Formula; Symmetry; System; Functional; Remark; Result
Li2MgZnP2; I-42d; -; ML-GW (G0W0@r²SCAN); -; estimated band gap 2.51 eV
Si (100)–VZn3 interface, with interfacial Be; -; -; ML-r2SCAN; -; interface energy 0.93 J/m²
Si; Fd-3m; P on Si's site, in the growth that favours it most; ML-r²SCAN with HSE06 band edges; further charges may be stable; formation energy with Fermi level in mid gap 0.22 eV
Sn3InCa3; I4/mmm; -; ML-HSE06; -; estimated band gap 0.00 eV
Ag82In18 glass (at.%); -; -; ML-r²SCAN with HSE06's shift; "a learned potential made the glass; this method failed a lab check"; estimated Tauc gap 1.99 eV
Ga2GeO5; Pnnm; neutral O vacancy defect, O-rich; ML-r2SCAN; -; formation energy 3.58 eV
zinc tellurite (ZnTeO3); Pnma; temperature: 300; ML-r2SCAN; -; mean lattice thermal conductivity with one isotope of each element at 300 K by the Boltzmann equation in r2SCAN 1.62 W/(m K)
Al2BiSbO6; P-4; neutral Bi vacancy defect, Bi-rich; ML-r²SCAN+U; -; formation energy 4.82 eV
non-crystalline SiO2-MgO-TiO2 (molar ratio 56:30:14); -; -; ML-r2SCAN; a learned potential made the glass; estimated gap with tail states 3.16 eV
NbC (100)–1L-GeS interface; -; -; ML-r²SCAN+rVV10 with HSE06 band edges; this method failed a lab check; electron barrier 0.56 eV
magnesium carbodiimide (MgCN2); P63/mmc; (10-10) face, from the bulk band edges; ML-HSE06; -; ionization potential 6.48 eV
NbPd2I2 homobilayer; -; -; ML-r²SCAN+rVV10; this method failed a lab check; work of separation 0.307 J/m²